Calculated results with some random noise added

Hf0.5Zr0.5O2 in hafnia's polar orthorhombic form, with Hf and Zr in alternate (001) planes, first-neighbour pair formed by Sc substituting for Hf and Sc substituting for Hf by approximate HSE06 -> binding energy at E_F = mid-gap -0.23 eV
rutile SnO2 [P42/mnm], N on O's site next to interstitial H by approximate HSE06 -> binding energy of the complex formed via N_O(+1) + H_i(+1) → N_O–H_i(+2) 0.01 eV
wurtzite BeO, first-neighbour pair formed by an extra H atom between lattice sites and the O monovacancy by approximate HSE06 -> binding energy (positive if they attract) (v_O(-2) + H_i(-1) → v_O–H_i(-3)) 1.35 eV
monoclinic ZrO2, first-neighbour pair formed by a single Zr vacancy and the Si-on-Zr substitution by approximate HSE06 (remark: Si_Zr–v_Zr(-4) may not be converged; v_Zr can rearrange into a lower defect) -> complex binding energy for total charge -4 2.02 eV
rock-salt MgO, Ga_Mg-V_Mg complex by approximate HSE06 -> binding energy of the pair in charge state -3 -0.66 eV
monoclinic HfO2, single S atom replacing O next to F at an interstitial site by approximate HSE06 (remark: S_O–F_i(+6) can rearrange into a lower defect; S_O–F_i(+6) may not be converged; S_O–F_i can rearrange into a lower defect; the host may rearrange around S_O(+6); S_O(+6) may not be converged; the host may rearrange around F_i(0); F_i can rearrange into a lower defect) -> pair binding energy at total charge +6 1.68 eV
β-Ga2O3, complex of Ge in place of one Ga atom and In on the Ga site by approximate HSE06 -> binding energy (Fermi level at the conduction band's bottom) 0.05 eV
bixbyite In2O3, single O interstitial adjacent to the H interstitial by approximate HSE06 -> equilibrium binding energy at the host's own trapped hole's level -0.64 eV
wurtzite GaN, nearest-neighbour pair of substitutional Mg on the Ga site and substitutional Mg on the Ga site by approximate HSE06 -> energy released by the reaction Mg_Ga(-1) + Mg_Ga(-1) → Mg_Ga–Mg_Ga(-2) -0.42 eV
3C-SiC, complex of the carbon vacancy and a missing carbon atom by approximate HSE06 -> binding energy (attraction positive) for v_C(0) + v_C(0) → v_C–v_C(0) 1.22 eV
wurtzite AlN, Ca atom occupying an Al site paired with a N vacancy by approximate HSE06 -> binding energy (positive if they attract) (Ca_Al(-1) + v_N(+1) → Ca_Al–v_N(0)) 1.9 eV
hafnon, HfSiO4, complex of fluorine at an oxygen site and substitutional titanium on the hafnium sublattice by approximate HSE06 -> defect-pair binding energy for F_O(+1) + Ti_Hf(-1) → F_O–Ti_Hf(0) 1.29 eV
zinc-blende AlAs [F-43m], nearest-neighbour pair of the V_Al defect and substitutional C on the As site by approximate HSE06 (remark: C_As–v_Al(0) can rearrange into a lower defect; C_As–v_Al can rearrange into a lower defect; v_Al can rearrange into a lower defect) -> binding energy (positive if they attract) (between neutral defects) 0.39 eV
quartz-type GeO2, V_Ge defect in the first coordination shell of the P_Ge substitutional defect by approximate HSE06 (remark: the host may rearrange around P_Ge–v_Ge(0); P_Ge–v_Ge can rearrange into a lower defect; v_Ge can rearrange into a lower defect) -> stabilization energy of the pair in P_Ge(+1) + v_Ge(-1) → P_Ge–v_Ge(0) 1.61 eV
bixbyite Y2O3, substitutional Si on the Y site with a single O vacancy as its nearest neighbour by approximate HSE06 -> equilibrium binding energy at the host's own trapped hole's level 0.15 eV
diamond cubic Si [Fd-3m], Pt_Si substitutional defect and one Ge atom in place of a host Si atom side by side by approximate HSE06 -> stabilization energy of the pair in Ge_Si(0) + Pt_Si(+1) → Ge_Si–Pt_Si(+1) -0.44 eV
zinc-blende BAs, vacancy on the As sublattice immediately neighbouring the Be_B substitutional defect by approximate HSE06 (remark: Be_B–v_As can rearrange into a lower defect; v_As(+1) can rearrange into a lower defect) -> energy released by the reaction Be_B(-1) + v_As(+1) → Be_B–v_As(0) 1.46 eV
beta-Si3N4 [P63/m], substitutional C on the N site in the first coordination shell of Al substituting for Si by approximate HSE06 -> binding energy (Fermi level at mid-gap) -1.13 eV
α-quartz SiO2, Al atom occupying a Si site next to an Al atom occupying a Si site by approximate HSE06 -> binding energy (Fermi level at the valence band's top) -0.04 eV
zinc-blende GaP, Si at a Ga site beside O on the P site by approximate HSE06 -> binding energy evaluated at the valence band's top -0.12 eV
orthorhombic Si2N2O, F atom occupying an O site next to F on the O site by approximate HSE06 -> binding energy (positive if they attract) (F_O(-1) + F_O(+1) → F_O–F_O(0)) 0.76 eV
germanium, Bi_Ge-Si_Ge complex by approximate HSE06 -> neutral complex dissociation energy -0.34 eV